Please note that all values here are machine-learned estimates of the indicated method's results, not actual calculations or measurements. Some random noise has been added.

Note that the ML-HSE06 defect-pair binding energy for zinc-blende GaSb containing the Fe-on-Ga substitution and Cu at an interstitial site as nearest neighbours (remark: all defects neutral) is 0.94 eV.
[ML-HSE06] The neutral complex binding energy for the nearest-neighbour configuration of Ni at an interstitial site and one Cr atom in an interstitial position in Ga2O3 is 1.0 eV.
Within ML-HSE06, the association energy (energy released on pairing, with all species neutral) for an interstitial B atom directly beside a single N atom replacing S in bulk 2H-WS2 comes to about 2.31 eV.
Note that the ML-r2SCAN segregation energy per atom (most stable interface position minus a position inside the semiconductor) for the B interstitial placed at the Rh (fcc)-on-Ge(110) interface (remark: an idealized interface) is -3.07 eV.
For reference, the ML-HSE06 cumulative binding energy for a single N3BV defect in silicon (remark: all defects neutral) is 8.3 eV.
[ML-HSE06] The neutral complex binding energy for an extra Al atom between lattice sites with the Ag interstitial as its nearest neighbour in zinc-blende ZnSe is about 0.6 eV.
Within ML-r2SCAN, the dopant segregation energy (positive if the dopant prefers the semiconductor interior to every interface site) for interstitial Co placed at the HfGe-on-Si(110) interface (remark: an idealized interface) comes to -2.5 eV.
